Machine-learning estimates, not calculations

We ran ML-estimated r2SCAN+rVV10 on Ibam Ti6Ge5(010) on Pnma PtGe(001) and found that its work of separation per unit area is 2.8 J/m².
When tetragonal Zr2Ni(110) deposited on cubic BaS(100) is calculated with ML-estimated r2SCAN+rVV10 (remark: this method failed a lab check: work of separation), the work of separation per unit area is 1.4 J/m².
We ran ML-estimated r2SCAN+rVV10 on I4/m Nb5Te4(110) on Fm-3m Al(110) and found that its work of separation per unit area is 0.8 J/m².
We ran ML-estimated r2SCAN+rVV10 on Pnma CoB(210) on Fm-3m ScSe(100) and found that its work of separation per unit area is 2.4 J/m².
We ran ML-estimated r2SCAN+rVV10 on Pd(001)/lithium niobate-type LiTaO3(11−20) (remark: this method failed a lab check: a work of adhesion's change between two substrates) and found that its interface separation energy is 1.1 J/m².
When R-3m Y2C(0001) on Cmcm ScGe(010) is calculated with ML-estimated r2SCAN+rVV10, the work of separation per unit area is 1.6 J/m².
When Sr(001)/C40-type TaSi2(0001) is calculated with ML-estimated r2SCAN+rVV10 (remark: this method has passed no lab check, and failed one on pairs that react), the interface separation energy is 1.9 J/m².
When hexagonal Ru(10-11) deposited on cubic ZrMo2(100) is calculated with ML-estimated r2SCAN+rVV10, the work of separation per unit area is 5.1 J/m².
We ran ML-estimated r2SCAN+rVV10 on Cc Cu2SiS3(010) on P63mc InN(11-20) and found that its work of separation per unit area is 1.2 J/m².
When Pnma ZrGe(110) on Fm-3m Pd(100) is calculated with ML-estimated r2SCAN+rVV10, the work of separation per unit area is 4 J/m².
When Pm-3m TiIr3(111) on P3121 GeO2(10-10) is calculated with ML-estimated r2SCAN+rVV10 (remark: this method failed a lab check: work of separation), the work of separation per unit area is 3.4 J/m².
When Ni(111) on HfSi2(111) (C49 structure) is calculated with ML-estimated r2SCAN+rVV10 (remark: this method has passed no lab check, and failed one on pairs that react), the interface separation energy is 4.1 J/m².
When pyrite-type PdSb2(100) deposited on α-Pa(110) is calculated with ML-estimated r2SCAN+rVV10, the work of separation per unit area is 2.4 J/m².
When rock-salt TbN(100) deposited on trigonal Ge2As2Te5(0001) is calculated with ML-estimated r2SCAN+rVV10, the work of separation per unit area is 0.6 J/m².
We ran ML-estimated r2SCAN+rVV10 on P63/mmc Na3P(0001) on P63/mmc SrCuAs(10-10) and found that its work of separation per unit area is 1 J/m².
When orthorhombic ScGe(010) deposited on stannite Cu2CdSnTe4(001) is calculated with ML-estimated r2SCAN+rVV10 (remark: this method failed a lab check: work of separation), the work of separation per unit area is 1.3 J/m².
We ran ML-estimated r2SCAN+rVV10 on R-3 CaPtF6(01-12) on R-3c CaCO3(10-11) and found that its work of separation per unit area is 0.6 J/m².
We ran ML-estimated r2SCAN+rVV10 on trigonal IrGe4(0001) deposited on hexagonal Tm(0001) and found that its work of separation per unit area is 3.7 J/m².
We ran ML-estimated r2SCAN+rVV10 on Zr(0001)/B-ended CuAl2-type Mo2B(001) (remark: this method has passed no lab check, and failed one on pairs that react) and found that its interface separation energy is 4.6 J/m².
When Pnma LaRhO3(100) on Fm-3m Mg2Ge(110) is calculated with ML-estimated r2SCAN+rVV10, the work of separation per unit area is 2.5 J/m².
We ran ML-estimated r2SCAN+rVV10 on orthorhombic Ti6Ge5(011) deposited on SnSe(100) (Pnma) (remark: this method failed a lab check: work of separation) and found that its work of separation per unit area is 1.8 J/m².
When hexagonal BN(0001) deposited on monoclinic ZnSiO3(100) is calculated with ML-estimated r2SCAN+rVV10, the work of separation per unit area is 0.6 J/m².
We ran ML-estimated r2SCAN+rVV10 on hexagonal Zr(10-10) deposited on fcc Pt(111) and found that its work of separation per unit area is 5.7 J/m².
When Pt(111)/C-ended antiperovskite-type Ti3AlC(111) is calculated with ML-estimated r2SCAN+rVV10 (remark: this method has passed no lab check, and failed one on pairs that react), the interface separation energy is 5.2 J/m².